ML estimates for materials that may not exist

Within ML-DFT-HSE06, the (001) Ba(PF₆)₂ surface [P1] (from the bulk band edges) is found to have an EA of 1.69 eV.